Surrogate-model predictions for materials that may not exist (not simulated directly)

We ran an ML model of the study of adsorption in HSE06 (starting from r2SCAN's structures) on the Ni3PtGe2(001) surface [P4mm, #99] and found that its adsorption energy E_ads of CO calculated with the HSE06 hybrid functional is -1.22 eV.
We ran ML-RPBE on the Sr2MgIr2Ga(101) surface [Ibam, #72] and found that its energy of hydrogen adsorption with the revised Perdew–Burke–Ernzerhof (RPBE) functional is -0.62 eV.
When the Ba3YMg4(110) surface [P4/mmm, #123] is calculated with an ML model of the study of adsorption in HSE06+D4 (starting from r2SCAN's structures), the adsorption energy ΔE_H calculated with HSE06+D4 is -0.82 eV.
We ran ML-RPBE on the (0001) surface of Y4N3 [R-3m] and found that its energy of oxygen adsorption with the revised Perdew–Burke–Ernzerhof (RPBE) functional is -3.20 eV.
We ran ML-RPBE on the Hf2Ir3Zn(110) surface [P4mm, #99] and found that its energy of hydrogen adsorption with the revised Perdew–Burke–Ernzerhof (RPBE) functional is -0.68 eV.
We ran ML-BEEF-vdW, on RPBE's structures on the Ba7Si(001) surface [Pmmm, #47] and found that its ΔE_CO* (BEEF-vdW) is -1.30 eV.
When a (01-12) slab of Sm2O2(O2) [P-3m1, #164] is calculated with an ML model of the study of adsorption in HSE06+D4 (starting from r2SCAN's structures), the H2O adsorption energy (HSE06+D4) is -0.97 eV.
We ran ML-r2SCAN on the ScRh2O4(010) surface [Pmmn, #59] and found that its r²SCAN adsorption energy of O is 1.63 eV.
We ran ML-r2SCAN on the (001) surface of Sc2SbSe [P4/mmm] and found that its r²SCAN adsorption energy of Cl is -1.66 eV.
When the Na3Ca2NbO6(11-2) surface [Pm, #6] is calculated with an ML model of the study of adsorption in HSE06+D4 (starting from r2SCAN's structures), the adsorption energy ΔE_F calculated with HSE06+D4 is 0.07 eV.
We ran an ML model of the study of adsorption in HSE06 (starting from r2SCAN's structures) on the Zr2Cr3Si4(110) surface [P21/c, #14] and found that its HSE06 ΔE_ads(O) is -1.90 eV.
We ran an ML model of the study of adsorption in HSE06+D4 (starting from r2SCAN's structures) on the Hf4CdC3(10-10) surface [P63/mmc, #194] and found that its adsorption energy ΔE_H calculated with HSE06+D4 is -1.13 eV.
When the MgCoBi(110) surface [F-43m, #216] is calculated with ML-RPBE, the energy of oxygen adsorption with the revised Perdew–Burke–Ernzerhof (RPBE) functional is -0.67 eV.
When the silver selenogallate(10-11) surface [R-3m, #166] is calculated with ML-BEEF-vdW, on RPBE's structures, the ΔE_OH* (BEEF-vdW) is 0.51 eV.
When the (120) surface of C3H2N6O2 [P212121] is calculated with ML-RPBE, the energy of hydrogen adsorption with the revised Perdew–Burke–Ernzerhof (RPBE) functional is 0.27 eV.
We ran ML-r2SCAN on the Mg2In5Bi(201) surface [Pbam, #55] and found that its r²SCAN adsorption energy of F is -1.56 eV.
When the VNi12Ge3(321) surface [Im-3m, #229] is calculated with ML-RPBE, the energy of nitrogen adsorption with the revised Perdew–Burke–Ernzerhof (RPBE) functional is -0.56 eV.
When the RbAu4Al8(110) surface [I4/mmm, #139] is calculated with ML-r2SCAN, the DFT-r2SCAN CO adsorption energy is -0.74 eV.
We ran ML-RPBE on the (201) surface of La4AgTe3 [Cmmm] and found that its energy of carbon adsorption with the revised Perdew–Burke–Ernzerhof (RPBE) functional is 2.61 eV.
We ran ML-r2SCAN on the Pt3Ni7(11-2) surface [C2/m, #12] and found that its r²SCAN adsorption energy of C is 2.27 eV.
We ran ML-RPBE on the ZrNbCo2(110) surface [P21/m, #11] and found that its energy of nitrogen adsorption with the revised Perdew–Burke–Ernzerhof (RPBE) functional is -1.61 eV.
We ran an ML model of the study of adsorption in HSE06+D4 (starting from r2SCAN's structures) on the Pa3Pt7P4(112) surface [C2/m, #12] and found that its H2O adsorption energy (HSE06+D4) is -0.92 eV.
When the lanthanum tristannide(111) surface [Pm-3m, #221] is calculated with ML-RPBE, the adsorption energy of OH calculated with the RPBE functional is -0.52 eV.
We ran ML-RPBE on the Ti2SiC(110) surface [Cmme, #67] and found that its energy of sulfur adsorption with the revised Perdew–Burke–Ernzerhof (RPBE) functional is -2.12 eV.